Estimates for ideal, clean interfaces

Crystal & Theory & Remark & Work of separation [J/m²] \\
\hline
Re (0001)/CuCl (111)A & estimated r2SCAN+rVV10 & this method failed a lab check: work of separation & 2 \\
Pm-3n Nb3Sn(100) on Cmc21 K2Se3(010) & estimated r2SCAN+rVV10 & this method failed a lab check: work of separation & 2.82 \\
Ta2GaC (0001)/NdPt2 (100) & estimated r2SCAN+rVV10 & - & 4.15 \\
VB2 (10-11)/Al (111) & estimated r2SCAN+rVV10 & - & 2.43 \\
Ni (001)/Li3PO4 (110) (lithiophosphate type) interface & estimated r2SCAN+rVV10 & this method failed a lab check: a work of adhesion's change between two substrates & 0.72 \\
Nb5B6 (010)/AuZn (110) & estimated r2SCAN+rVV10 & - & 3.42 \\
Na4OI2 (001)/Si2CN4 (100) & estimated r2SCAN+rVV10 & - & 0.41 \\
Re (0001)/PbWO4 (101) (scheelite type) interface & estimated r2SCAN+rVV10 & this method failed a lab check: a work of adhesion's change between two substrates & 0.81 \\
Ag2F (10-10)/CaCrO4 (101) & estimated r2SCAN+rVV10 & this method failed a lab check: work of separation & 1.09 \\
NiAl (110)/BaTiF6 (10-10) & estimated r2SCAN+rVV10 & this method failed a lab check: work of separation & 0.37 \\
Pm-3m LuPd(110) on C2/c Cu6Sn5(110) & estimated r2SCAN+rVV10 & - & 2.49 \\
Ta4N5 (001)/MgO (100) & estimated r2SCAN+rVV10 & this method failed a lab check: work of separation & 0.84 \\
Zr3Te (101)/Li (110) & estimated r2SCAN+rVV10 & - & 1.5 \\
I4/mmm In(101) on Pm-3n W(110) & estimated r2SCAN+rVV10 & - & 3.2 \\
Ru (0001)/Ti5Si3 (10−10) (Mn5Si3 type) interface & estimated r2SCAN+rVV10 & this method has passed no lab check, and failed one on pairs that react & 5.51 \\
ZrB2 (0001)/Ba3P2O8 (0001) & estimated r2SCAN+rVV10 & this method failed a lab check: work of separation & 0.5 \\
SrTiO3 (100)/Si (110) & estimated r2SCAN+rVV10 & - & 1.48 \\
FeS2 (100)/Cu3TaS4 (100) & estimated r2SCAN+rVV10 & - & 0.98 \\
Bi (0001)/AlSb (111)B & estimated r2SCAN+rVV10 & this method failed a lab check: work of separation & 0.43 \\
KMgH3 (100)/LaSF (001) & estimated r2SCAN+rVV10 & - & 0.24 \\
Im-3m Mo(111) on P21/c As2S3(010) & estimated r2SCAN+rVV10 & this method failed a lab check: work of separation & 2.74 \\
ZrRh3 (100)/InS (010) & estimated r2SCAN+rVV10 & this method failed a lab check: work of separation & 2.92 \\
TaRu (101)/NdTe (100) & estimated r2SCAN+rVV10 & - & 2.21 \\
hexagonal NbN (10-10)/Bi4Si3O12 (100) & estimated r2SCAN+rVV10 & this method failed a lab check: work of separation & 0.91 \\